Sr2SmSbO6 (space group P-4m2)
functional: ML-DFT (r2SCAN)
remark: 4f levels left out
hydrostatic pressure coefficient of the energy gap: 69 meV/GPa

GdTiTaO6 (space group #160)
functional: ML-DFT (r2SCAN)
hydrostatic pressure coefficient of the energy gap: 10 meV/GPa

CaNaO5 (space group #71)
functional: ML-r²SCAN+U
hydrostatic pressure coefficient of the energy gap: -23 meV/GPa

Ba4Ra3F14 (space group #8)
functional: ML-DFT (r2SCAN)
hydrostatic pressure coefficient of the energy gap: 68 meV/GPa

MnTaTe (space group F-43m)
functional: ML-r²SCAN+rVV10
hydrostatic pressure coefficient of the energy gap: 0 meV/GPa

CuZnO2 (space group #67)
functional: ML-DFT (r2SCAN)
hydrostatic pressure coefficient of the energy gap: -3 meV/GPa

Na2ZrI6 (space group #225)
functional: ML-r²SCAN+rVV10
hydrostatic pressure coefficient of the energy gap: -95 meV/GPa

Ba5V15W10Se42 (space group #12)
functional: ML-r²SCAN+U
hydrostatic pressure coefficient of the energy gap: -9 meV/GPa

LuAl2O6 (space group #2)
functional: ML-r²SCAN+U
hydrostatic pressure coefficient of the energy gap: 4 meV/GPa

In3AsSSe2 (space group #8)
functional: ML-r²SCAN+rVV10
hydrostatic pressure coefficient of the energy gap: 59 meV/GPa

Li2Al4S7 (space group P61)
functional: ML-DFT (r2SCAN)
hydrostatic pressure coefficient of the energy gap: -25 meV/GPa

Be2ZnP2 (space group #14)
functional: ML-DFT (r2SCAN)
hydrostatic pressure coefficient of the energy gap: -18 meV/GPa

AlTaO4 (space group #14)
functional: ML-DFT (r2SCAN)
hydrostatic pressure coefficient of the energy gap: 2 meV/GPa

Ba2Sr2As2O (space group #139)
functional: ML-r²SCAN+rVV10
hydrostatic pressure coefficient of the energy gap: -43 meV/GPa

CsNaAg2Te2 (space group C2/m)
functional: ML-DFT (r2SCAN)
hydrostatic pressure coefficient of the energy gap: 71 meV/GPa

Bi17W3O34 (space group P1)
functional: ML-r²SCAN+U
hydrostatic pressure coefficient of the energy gap: -22 meV/GPa

Ag4HfS4 (space group I-42m)
functional: ML-DFT (r2SCAN)
hydrostatic pressure coefficient of the energy gap: 30 meV/GPa

Y3AsSe3 (space group #176)
functional: ML-r²SCAN+rVV10
hydrostatic pressure coefficient of the energy gap: -61 meV/GPa

MnTiV4O12 (space group #5)
functional: ML-r²SCAN+U
hydrostatic pressure coefficient of the energy gap: -19 meV/GPa

MnHfF6 (space group #148)
functional: ML-r²SCAN+U
hydrostatic pressure coefficient of the energy gap: -23 meV/GPa

SrCuNO3 (space group #11)
functional: ML-r²SCAN+rVV10
hydrostatic pressure coefficient of the energy gap: -56 meV/GPa

Ba3HfTa4O15 (space group #127)
functional: ML-r²SCAN+rVV10
hydrostatic pressure coefficient of the energy gap: 13 meV/GPa

Na2W2O7 (space group #64)
functional: ML-DFT (r2SCAN)
hydrostatic pressure coefficient of the energy gap: 4 meV/GPa

Ba2SrTi4CdO12 (space group #63)
functional: ML-DFT (r2SCAN)
hydrostatic pressure coefficient of the energy gap: 6 meV/GPa